Throughout this document, values are a machine-learned model's estimates of what the named functional would produce, not calculations or measurements. Some random noise has been added.

Our ML-predicted HSE06 estimate of the binding energy of the added interstitial for the defect in Si (Fd-3m) made by adding the Na interstitial to the vacancy-centred C4V cluster (remark: all defects neutral) is 4.60 eV.
ML-predicted HSE06 predicts the binding energy (energy released when two neutral defects form a neutral pair) for the nearest-neighbour pair of the Nb interstitial and Mg at a site normally held by Si in SiGe, ordered as zinc blende (the real alloy is random) to be about 1.6 eV.
The pair binding energy (neutral charge states, negative if unbound) obtained with ML-predicted HSE06 for interstitial W and a single Ga atom replacing Ge in adjacent positions in the SiGe lattice is about 1.3 eV.
Estimated association energy (energy released on pairing, with all species neutral) for the first-neighbour pair formed by Pd on the Ge sublattice and a single Ca atom replacing Si in SiGe (ML-predicted HSE06): about 1.9 eV.
If you need the defect binding energy (pair and separate parts all uncharged, positive means bound) for Ge containing the S_Ge substitutional defect and a substitutional Mo atom as nearest neighbours, ML-predicted HSE06 gives 2.05 eV.
In ML-predicted HSE06, the pair binding energy (energy of the isolated neutral defects minus that of the neutral pair) associated with a pair of adjacent defects in germanium comprising the Cu interstitial and Hf at a site normally held by Ge is 0.91 eV.
As for a pair of adjacent defects in Ge (Fd-3m) comprising an interstitial Li atom and an interstitial Li atom, the pair dissociation energy (energy needed to split the neutral pair into isolated neutral defects) with ML-predicted HSE06 comes out at 0.8 eV.
The ML-predicted HSE06 result for the complex binding energy (sum of the two neutral formation energies minus that of the neutral pair) of one Zr atom in an interstitial position and a single In atom replacing Ge side by side in SiGe, ordered as zinc blende (the real alloy is random) is 1.7 eV.
Modelling a single Ru interstitial and a vacancy in adjacent positions in the Si (Fd-3m) lattice (remark: all defects neutral) with ML-predicted HSE06, one finds that the defect-defect binding energy is 3.78 eV.
If ML-predicted HSE06 is used for the Br_Si substitutional defect as a nearest neighbour of Br substituting for Si in silicon, the resulting defect binding energy (pair and separate parts all uncharged, positive means bound) is 2.9 eV.
For a single vanadium interstitial bound to a cluster of one P substituted next to a vacancy in Ge (Fd-3m) (remark: all defects neutral), we find the ML-predicted HSE06 binding energy of the added interstitial to be 4.4 eV.
Modelling germanium containing Br substituting for Ge and Ba at a site normally held by Ge as nearest neighbours with ML-predicted HSE06, one finds that the pair binding strength (energy by which the neutral pair lies below its separate neutral constituents) is 3.1 eV.
Estimated overall cluster binding energy (all species neutral, positive when more stable than the fully separated parts) for the vacancy-dopant cluster Si3CV in Ge (ML-predicted HSE06): -0.3 eV.
